Please note that all values here are machine-learned estimates of the indicated method's results, not actual calculations or measurements. Some random noise has been added.

In the ML-estimated HSE06 hybrid DFT description of Au on Ga's site next to Bi on O's site in β-Ga2O3 (C2/m), the binding energy (positive if they attract) (between neutral defects) is 2.4 eV.
Applied to a vacancy of O next to In on Ti's site in tetragonal SrTiO3 (I4/mcm), ML-estimated HSE06 hybrid DFT gives the binding energy (positive if they attract) (between neutral defects) as 3.12 eV.
Applied to a film of Sb(0001) on Re-terminated ReB2(0001) with 1.14 ML of chromium at the interface (remark: not checked against measurements), ML-estimated r2SCAN meta-GGA gives the relaxed work of separation (impurity left on the energetically preferred surface) as 3.1 J/m2.
Q: What is the ML-estimated HSE06 hybrid DFT binding energy Eb (energy released on pairing) for neutral pair from neutral constituents for B on Si's site next to C on Ge's site in zinc-blende SiGe (F-43m, an ordered alloy)? A: -0.6 eV.
